Machine-learning estimates, not calculations

Task: estimate the surrogate r2SCAN+rVV10 result for R-3m RbLuO2(10-14) on F-43m BeSe(110).
Answer: work per unit area to separate the interface into two free surfaces 0.45 J m-2